At the ML-r²SCAN level, PdAu8 [#139] shows a Poisson ratio of 0.43.

At the ML-r²SCAN+rVV10 level, Y15InGe2Sb12As4 [#166] shows a Poisson ratio of 0.25.

At the ML-r²SCAN level, Mo2As3 [#12] shows a Poisson ratio of 0.25.

At the ML-r²SCAN+rVV10 level, Ca4SnTe5 [#12] shows a Poisson ratio of 0.24.

According to ML-r²SCAN+rVV10, Ca2HfGa [#160] has a Poisson ratio of 0.26.

According to ML-r²SCAN, Hf24Si7CO64 [#111] has a Poisson ratio of 0.33.

At the ML-r²SCAN level, Li3Ni2Al4 [#164] shows a Poisson ratio of 0.20.

According to ML-r²SCAN, Nb4ZnGeN2 [P-6m2] has a Poisson ratio of 0.30.

At the ML-r²SCAN level, LiPbB5O9 [#14] shows a Poisson ratio of 0.26.

At the ML-r²SCAN level, Ta6Pt16P7 [#225] shows a Poisson ratio of 0.38.

According to ML-r²SCAN, KBrO3 [#160] has a Poisson ratio of 0.25.

According to ML-r²SCAN, Y6ScAg2S12 [P-4m2] has a Poisson ratio of 0.33.